# A fitted model's guesses for known or invented materials

With ML-r²SCAN+rVV10 with HSE06 band edges, we obtain for rhombohedral NdAlO3 (10-14) grown on monoclinic SrBi2O4 (100) (remark: 4f levels left out) a VBO (NdAlO3 relative to SrBi2O4) of -1.5 eV.

With ML-r2SCAN, we obtain for LaIn3SiWO2 in #129 a predicted electronic band gap of 0.0 eV.

With ML-r2SCAN, we obtain for Ta3TiNbNi3 in #38 a compression modulus of 207 GPa.

Calculations on SO3 in P21/m with ML-r²SCAN+rVV10 yield a formation energy per atom of -1.2 eV per atom.